ML estimates

[ML-r²SCAN] Cr2Ru5 (C2/c): predicted bandgap = 0.00 eV
[ML-r²SCAN with HSE06's shift] Hf0.55Zr0.2Si0.14Lu0.11OxNy glass (N/(N+O) = 0.22) (remark: a learned potential made the glass; this method failed a lab check): predicted Tauc bandgap Eg = 3.92 eV
[ML-r²SCAN] Y4Ni3Mn16 (P4/mmm): bulk modulus K = 73 GPa
[ML-r²SCAN] Ca2ScF7 (P42/m): E_f = -3.92 eV per atom
[ML-r²SCAN] GeV16S24 (P-1): bulk modulus K = 69 GPa
[ML-r²SCAN+rVV10] C13H18BrClO3 (P21): predicted bandgap = 4.15 eV
[ML-r²SCAN+U and HSE06] Ba(AsF6)2 (barium hexafluoroarsenate) (I-4): total (electronic + ionic) dielectric constant = 4.78
[ML-r²SCAN] CuRh14Au3 (Pm-3m): plasma frequency ωp = 5.90 eV